Estimates, from a fitted model

ML-estimated band gap energy [eV]
AgZn₃AlS₅, 3.25
InNb₀.₅Ta₀.₅O₄, 4.15
MgZr₂(PSe₅)₂, 1.53
Al2AgAsSe2, 2.17
Na₂TePb₄W₃O₁₆, 3.57
Ag₂ZrF₂(SO₃)₂, 3.53
Sr₃Er₂(AsS₄)₄, 2.32
Ca₂MnOsO₆, 0.52
Li₂AlAsO₅, 6.07
Cs₃Cu₂Ag₆Se₆, 0.96
GdHO2, 5.68
Er₂NCl₃, 3.39
InGaHgSe₄, 1.72
P63mc Mn2TeO, 2.02
CGeRh, 0.90
MnSiO₄, 2.16
TaNi₁.₀₈Pt₀.₉₂N₃, 0.89
Zn2AgINCl, 2.61
Ag1.46Li0.54S, 1.36
Fe₂(SO₃)₃, 3.47
AsCu₂MnS₄, 1.89
Cs₄Ge₄.₉V₀.₁O₁₂, 3.88
Al0.9Ga0.1As0.23Sb0.77, 1.47
PRuS₀.₉₅Te₀.₀₅, 1.15